Estimates for ideal, clean interfaces

With surrogate r2SCAN+rVV10, we obtain for PdTe$_{2}$(0001) (P$\bar{3}$m1) on top of Mo$_{2}$N(001) (I4$_{1}$/amd) an interface separation energy of 1.94 J/m2. Calculations on VRh$_{3}$(110) (Pm$\bar{3}$m) on top of YTaO$_{4}$(001) (P2/c) with surrogate r2SCAN+rVV10 (remark: this method failed a lab check: work of separation) yield an interface separation energy of 1.65 J/m2. With surrogate r2SCAN+rVV10, we obtain for P6222 NbGe2(0001) on P63/mmc Nb2GaC(0001) an interface separation energy of 4.63 J/m2. Calculations on ScNiBi(110) (F$\bar{4}$3m) on top of Zn$_{2}$SnO$_{4}$(100) (Imma) [spinel (110)] with surrogate r2SCAN+rVV10 yield an interface separation energy of 2.17 J/m2. With surrogate r2SCAN+rVV10, we obtain for MnIr(112) (P4/mmm) on top of Ba$_{3}$SnO(110) (Pm$\bar{3}$m) an interface separation energy of 1.63 J/m2. Calculations on TaTe$_{2}$(20$\bar{1}$) (C2/m) on top of TaIr$_{3}$(111) (Pm$\bar{3}$m) with surrogate r2SCAN+rVV10 yield an interface separation energy of 1.61 J/m2. Calculations on LaPd$_{3}$(111) (Pm$\bar{3}$m) on top of Sc$_{2}$O$_{2}$S(0001) (P6$_{3}$/mmc) with surrogate r2SCAN+rVV10 (remark: this method failed a lab check: work of separation) yield an interface separation energy of 1.06 J/m2. Calculations on ZnF$_{2}$(110) (P4$_{2}$/mnm) on top of Ca$_{2}$SnO$_{4}$(101) (Pbam) with surrogate r2SCAN+rVV10 yield an interface separation energy of 1.2 J/m2. With surrogate r2SCAN+rVV10, we obtain for CuPd(110)/β-silicon nitride-type Si$_{3}$N$_{4}$(0001) (remark: this method failed its lab check) a work of interfacial separation per unit area of 1.94 J/m2. Calculations on TiRu(100) (Pm$\bar{3}$m) on top of GaSb(100) (F$\bar{4}$3m) with surrogate r2SCAN+rVV10 (remark: this method failed a lab check: work of separation) yield an interface separation energy of 3.83 J/m2. With surrogate r2SCAN+rVV10, we obtain for Fm-3m CoSi2(110) on Fm-3m Ag(111) an interface separation energy of 2.36 J/m2. Calculations on GeF$_{2}$(011) (P2$_{1}$2$_{1}$2$_{1}$) on top of YPtSb(110) (F$\bar{4}$3m) with surrogate r2SCAN+rVV10 yield an interface separation energy of 1.13 J/m2. With surrogate r2SCAN+rVV10, we obtain for WC(11$\bar{2}$0) (P$\bar{6}$m2) on top of Nb$_{3}$B$_{4}$(001) (Immm) an interface separation energy of 4.4 J/m2. Calculations on NiTe$_{2}$(0001) (P$\bar{3}$m1) on top of NbSb$_{2}$(001) (C2/m) with surrogate r2SCAN+rVV10 yield an interface separation energy of 1.83 J/m2. With surrogate r2SCAN+rVV10, we obtain for Tl(0001)/LaAlO$_{3}$(10$\bar{1}$4) (remark: this method failed a lab check: a work of adhesion's change between two substrates) a work of interfacial separation per unit area of 0.53 J/m2. Calculations on Cmcm NbB(010) on P4/mmm CuAu(001) with surrogate r2SCAN+rVV10 yield an interface separation energy of 4.28 J/m2.